Within ML-HSE06 hybrid DFT, WZn<sub>2</sub>CaN<sub>4</sub> (Pmn2<sub>1</sub>, No. 31) is found to have a high-frequency relative permittivity of 5.44.

Gd<sub>2</sub>BaF<sub>8</sub> (P3, No. 143) was studied in ML-HSE06 hybrid DFT, where its high-frequency relative permittivity equals 2.48.

ClH<sub>4</sub>BeAsO<sub>4</sub> (Pna2<sub>1</sub>, No. 33) was studied in ML-r2SCAN meta-GGA, where its high-frequency relative permittivity equals 2.62.

Within ML-r2SCAN meta-GGA, Fr3SrCaH7 (P4/ncc) is found to have a high-frequency relative permittivity of 3.28.

Within ML-HSE06 hybrid DFT, NiNa<sub>2</sub>O<sub>3</sub> (Fm-3, No. 202) is found to have a high-frequency relative permittivity of 4.80.

Mg<sub>2</sub>OBr<sub>3</sub> (Amm2, No. 38) was studied in ML-r2SCAN+U and HSE06, where its high-frequency relative permittivity equals 3.20.

Zr3Sc10Sb6TeO32 (P2) was studied in ML-r2SCAN meta-GGA, where its high-frequency relative permittivity equals 4.97.

Within ML-r2SCAN meta-GGA, tristrontium aluminate (P2<sub>1</sub>/c, No. 14) is found to have a high-frequency dielectric constant ε<sub>∞</sub> (r2SCAN) of 3.01.

Within ML-HSE06 hybrid DFT, Tb3Si2Se8Cl (C2/c) is found to have a high-frequency relative permittivity of 6.45.

Ag2BeSiO4 (I-4) was studied in ML-r2SCANh, where its high-frequency relative permittivity equals 3.70.

bismuth orthoborate (Pnma, No. 62) was studied in ML-r2SCAN meta-GGA, where its high-frequency dielectric constant ε<sub>∞</sub> (r2SCAN) equals 4.44.

Within ML-r2SCAN meta-GGA, Au<sub>3</sub>Bi<sub>2</sub>LaCs<sub>4</sub> (P1, No. 1) is found to have a high-frequency dielectric constant ε<sub>∞</sub> (r2SCAN) of 8.2.

Ir<sub>2</sub>Co<sub>2</sub>Ca<sub>3</sub>Ba<sub>3</sub>S<sub>12</sub> (C222<sub>1</sub>, No. 20) was studied in ML-r2SCAN+U and HSE06, where its high-frequency relative permittivity equals 6.59.

Sr<sub>4</sub>RaO<sub>5</sub> (C2/m, No. 12) was studied in ML-r2SCAN meta-GGA, where its high-frequency dielectric constant ε<sub>∞</sub> (r2SCAN) equals 3.65.

Within ML-r2SCAN meta-GGA, NaAlTe2 (Pmc21) is found to have a high-frequency dielectric constant ε<sub>∞</sub> (r2SCAN) of 5.32.

Ca2ScTaSi2O10 (No. 2) was studied in ML-PBE0, where its high-frequency relative permittivity equals 3.28.